| Formula | Space group | Method | Static dielectric constant κ |
|---|---|---|---|
| Al₂Ge₂S₇ | C2/c | ML-DFT-r2SCAN | 8 |